# Surrogate-model predictions for known or invented materials (not simulated directly)

* α-Al (110) deposited on orthorhombic Al4CO4 (010): ML-r2SCAN+rVV10 with HSE06 band edges (remark: this method failed a lab check) n-type SBH 1.44 eV